Every entry in this file is a machine-learned estimate of what the listed functional would return, not a calculated or measured result. Some random noise has been added.

This section concerns the N interstitial neighboring an O-for-Ge substitution in zinc-blende GeSi (an ordered alloy), whose binding energy (positive if they attract) (between neutral defects) in ML-predicted HSE06 is 2.8 eV.
Our ML-predicted HSE06 estimate of the binding energy (positive if they attract) (between neutral defects) for the vacancy-Fe pair (Va_Si–Fe_Si) in zirconium(IV) silicate (I4_1/amd, No. 141) is 1.8 eV.
Question: For a single Cu interstitial attached to the vacancy-dopant cluster C2V in diamond cubic Si (Fd-3m) (remark: all defects neutral), what is the binding energy of the added interstitial in ML-predicted HSE06? Answer: about 3.4 eV.
For the best-site segregation energy (interface minus semiconductor interior) of an interstitial Pd atom located at the silicon(001)/niobium nitride boundary (remark: an idealized interface), ML-predicted r²SCAN yields -0.6 eV.
Density functional theory with ML-predicted HSE06 puts the interstitial trapping energy (energy before capture minus energy after, neutral charge states throughout) for diamond-cubic Ge (Fd-3m) containing one F atom in an interstitial position attached to a complex of one vacancy and one Bi on adjoining lattice sites at about 1.8 eV.
The binding energy for neutral pair from neutral constituents (isolated defects minus complex) for the chromium-ruthenium pair (Cr_i–Ru_Ge) in diamond-cubic germanium (Fd-3m, no. 227), according to ML-predicted HSE06, is 1.8 eV.
For the C interstitial located at the germanium(111)/tantalum nitride boundary (remark: an idealized interface), the best-site segregation energy (interface minus semiconductor interior) expected from ML-predicted r²SCAN is about -1.8 eV.
For interstitial Co next to interstitial Li in zinc-blende AlAs (F-43m), the ML-predicted HSE06 E_b (positive if bound) for neutral pair from neutral constituents is 0.8 eV.
For reference, the ML-predicted r²SCAN+rVV10 relaxed work of separation (cost per unit area of detaching the film, with the impurity on the more favourable face) for the AgMg(110)/molybdenum diboride (101̄4) junction incorporating P at a coverage of 0.67 ML (remark: this method has passed no lab check, and failed one on pairs that react) is about 1.7 J m-2.
Checked the ML-predicted HSE06 binding energy (positive if they attract) (between neutral defects) for an interstitial Ti atom adjacent to an O vacancy in Cu<sub>2</sub>O (Pn-3m, #224) and got 0.9 eV.
In the case of the Si_S substitutional defect and the Cd-on-W substitution on neighbouring sites in monolayer tungsten disulfide (remark: all defects neutral), the pairwise binding energy from ML-predicted HSE06 is 0.9 eV.
Evaluating the E_bind for neutral pair from neutral constituents (energy cost of separating the pair) for a substitutional bismuth impurity at the oxygen site neighboring the platinum interstitial in hexagonal La₂O₃ with ML-predicted HSE06 gives 3.7 eV.
